Output of a DFT surrogate for known or invented materials

With ML-r2SCAN with hybrid band edges, we obtain for an a-Mg0.8Hf0.2O0.87N0.22/GaN gate stack (remark: a learned potential made the glass; this method failed a lab check) an electron barrier of 0.78 eV.
Calculations on amorphous Bi0.7Be0.3O1.35 on 4H-SiC with ML-r2SCAN with hybrid band edges (remark: a learned potential made the glass; this method failed a lab check) yield an electron barrier of -0.58 eV.
Calculations on an a-Al0.6Sc0.4O1.5/AlGaAs2 gate stack with ML-r2SCAN with hybrid band edges (remark: a learned potential made the glass; this method failed a lab check) yield an electron barrier of 1.54 eV.
With ML-r2SCAN with hybrid band edges, we obtain for an a-Sm0.9Al0.1O1.5/4H-SiC gate stack (remark: a learned potential made the glass; this method failed a lab check; 4f levels left out) an electron barrier of -0.08 eV.
With ML-r2SCAN with hybrid band edges, we obtain for an a-Hf0.8Mg0.2O1.8/SiGe gate stack (remark: a learned potential made the glass; this method failed a lab check) an electron barrier of 2.17 eV.
With ML-r2SCAN with hybrid band edges, we obtain for an a-Hf0.8Ti0.2O2/Si gate stack (remark: a learned potential made the glass; this method failed a lab check) an electron barrier of 0.96 eV.
Calculations on an a-LaNbO4/InGaAs2 gate stack with ML-r2SCAN with hybrid band edges (remark: a learned potential made the glass; this method failed a lab check) yield an electron barrier of 2.27 eV.
Calculations on an a-Ti0.7Al0.3O1.13N0.48/InAs gate stack with ML-r2SCAN with hybrid band edges (remark: a learned potential made the glass; this method failed a lab check) yield an electron barrier of 1.79 eV.
With ML-r2SCAN with hybrid band edges, we obtain for an a-Hf0.7Ta0.3O2.15/GaN gate stack (remark: a learned potential made the glass; this method failed a lab check) an electron barrier of 1.65 eV.
Calculations on an a-Sr0.6Ga0.4O1.1N0.47/GaN gate stack with ML-r2SCAN with hybrid band edges (remark: a learned potential made the glass; this method failed a lab check) yield an electron barrier of 0.86 eV.
Calculations on an a-In2Al3/1L-WS2 gate stack with ML-r2SCAN with hybrid band edges (remark: a learned potential made the glass; this method failed a lab check) yield an electron barrier of 0.87 eV.
Calculations on an a-Ge0.9Ta0.1O2.05/1L-WSe2 gate stack with ML-r2SCAN with hybrid band edges (remark: a learned potential made the glass; this method failed a lab check) yield an electron barrier of 0.06 eV.
Calculations on an a-Si0.7Zn0.3O1.7/1L-MoS2 gate stack with ML-r2SCAN with hybrid band edges (remark: a learned potential made the glass; this method failed a lab check) yield an electron barrier of 2.10 eV.
Calculations on an a-Y0.9Si0.1O1.55/GaSb gate stack with ML-r2SCAN with hybrid band edges (remark: a learned potential made the glass; this method failed a lab check) yield an electron barrier of 2.27 eV.
Calculations on an a-Y0.6Sr0.4O1.3/GaN gate stack with ML-r2SCAN with hybrid band edges (remark: a learned potential made the glass; this method failed a lab check) yield an electron barrier of 1.40 eV.
With ML-r2SCAN with hybrid band edges, we obtain for an a-SiO1.45N0.36/Ga2AsSb gate stack (remark: a learned potential made the glass; this method failed a lab check) an electron barrier of 3.83 eV.
With ML-r2SCAN with hybrid band edges, we obtain for an a-Y0.8Si0.2O0.97N0.42/4H-SiC gate stack (remark: a learned potential made the glass; this method failed a lab check) an electron barrier of 0.32 eV.
With ML-r2SCAN with hybrid band edges, we obtain for an a-Hf0.9Er0.1O1.95/GaN gate stack (remark: a learned potential made the glass; this method failed a lab check; 4f levels left out) an electron barrier of 1.85 eV.
With ML-r2SCAN with hybrid band edges, we obtain for an a-Hf0.6Pr0.4O1.8/1L-WSe2 gate stack (remark: a learned potential made the glass; this method failed a lab check; 4f levels left out) an electron barrier of 2.42 eV.
With ML-r2SCAN with hybrid band edges, we obtain for an a-Sc0.8Al0.2O1.29N0.14/4H-SiC gate stack (remark: a learned potential made the glass; this method failed a lab check) an electron barrier of 0.63 eV.
Calculations on an a-Mg0.8Y0.2O0.94N0.1/InAs gate stack with ML-r2SCAN with hybrid band edges (remark: a learned potential made the glass; this method failed a lab check) yield an electron barrier of 2.61 eV.
Calculations on an a-Zr0.7Al0.3Te1.85/GaN gate stack with ML-r2SCAN with hybrid band edges (remark: a learned potential made the glass; this method failed a lab check) yield an electron barrier of 0.96 eV.
Calculations on an a-Zr0.7Al0.3O1.85/InSb gate stack with ML-r2SCAN with hybrid band edges (remark: a learned potential made the glass; this method failed a lab check) yield an electron barrier of 2.94 eV.
With ML-r2SCAN with hybrid band edges, we obtain for an a-Ga0.6Ho0.4O1.5/1L-MoTe2 gate stack (remark: a learned potential made the glass; this method failed a lab check; 4f levels left out) an electron barrier of 1.03 eV.
Calculations on an a-Si0.9Hf0.1O2/Si gate stack with ML-r2SCAN with hybrid band edges (remark: a learned potential made the glass; this method failed a lab check) yield an electron barrier of 2.95 eV.
With ML-r2SCAN with hybrid band edges, we obtain for an a-Y0.6Sm0.4O1.29N0.14/GaN gate stack (remark: a learned potential made the glass; this method failed a lab check; 4f levels left out) an electron barrier of 1.21 eV.
Calculations on an a-Sr0.7Ge0.3O1.3/SiGe gate stack with ML-r2SCAN with hybrid band edges (remark: a learned potential made the glass; this method failed a lab check) yield an electron barrier of 1.42 eV.
With ML-r2SCAN with hybrid band edges, we obtain for an a-Mg2Y2O5/GaN gate stack (remark: a learned potential made the glass; this method failed a lab check) an electron barrier of 1.19 eV.
Calculations on an a-N0.6Hf0.4O2.3/1L-WS2 gate stack with ML-r2SCAN with hybrid band edges (remark: a learned potential made the glass; this method failed a lab check) yield an electron barrier of 0.86 eV.
With ML-r2SCAN with hybrid band edges, we obtain for an a-Y0.5Si0.5N1.17/GaN gate stack (remark: a learned potential made the glass; this method failed a lab check) an electron barrier of 1.02 eV.
Calculations on an a-YTaO4/4H-SiC gate stack with ML-r2SCAN with hybrid band edges (remark: a learned potential made the glass; this method failed a lab check) yield an electron barrier of 0.25 eV.
Calculations on an a-Sc0.8Sm0.2O0.91N0.39/GaN gate stack with ML-r2SCAN with hybrid band edges (remark: a learned potential made the glass; this method failed a lab check; 4f levels left out) yield an electron barrier of 1.04 eV.